Formula	Symmetry	Method	Remark	Result
Ba5Ca14Sr3	P-42m	ML-DFT-r2SCAN	-	estimated bandgap 0.00 eV
Co7Ge2	P-3m1	ML-DFT-r2SCAN	-	estimated bandgap 0.00 eV
ruthenium(0001) on a cobalt monosilicide (001) substrate	-	ML-r2SCAN+rVV10	this method failed a lab check	work of separation (WoS) 4.39 J/m2
(001)-oriented Mn5O12Pb2 surface	C2/m	ML-DFT-r2SCAN	-	γ_surf 0.32 J/m2
(010)-oriented AlFe3Zr2 surface	Cmcm	ML-DFT-r2SCAN	-	workfunction 3.85 eV
a-Lu0.6Ga0.4O1.5/silicon stack	-	ML-r2SCAN with hybrid band edges	a learned potential made the glass; this method failed a lab check	conduction band offset E_c(insulator) − E_c(semiconductor) 0.93 eV
melt-quenched amorphous GeTe (atomic ratio Ge:Te = 13:87)	-	ML-r2SCAN+D3	a learned potential made the glass	estimated E_gap (excl. tail states) 0.90 eV
Co4NiS8	F-43m	ML-DFT-HSE06	-	estimated bandgap 0.00 eV
film of NbIr on silicon(110), with As segregation	-	ML-r2SCAN with HSE06 band edges	this method failed a lab check	n-type Schottky barrier height 0.43 eV
C14H26CoO6	P-1	ML-r2SCAN+rVV10	-	estimated bandgap 1.68 eV
(010)-oriented AlCdGaGeN4 surface	Pc	ML-DFT-r2SCAN	-	ionization energy 5.43 eV
a-Ca3Cu	-	ML-DFT-r2SCAN	a learned potential made the glass	energy of formation from the elements 0.03 eV atom⁻¹
crystalline MoAuN2 on amorphous HfSiO4	-	ML-DFT-r2SCAN	a learned potential made the glass	unrelaxed work of adhesion 1.04 J/m2
melt-quenched amorphous Ta–Sr–Zr–O (25.6 at.% Ta, 2.1 at.% Sr, 2.1 at.% Zr and 70.2 at.% O)	-	ML-r2SCAN+rVV10	a learned potential made the glass	E-modulus 91 GPa
tin(100) on a tantalum pentoxide (110) substrate	-	ML-r2SCAN+rVV10 with HSE06 band edges	-	n-type Schottky barrier height 1.68 eV
As2Ni3SbSmY2	C2	ML-DFT-r2SCAN	-	ΔE_f -1.06 eV atom⁻¹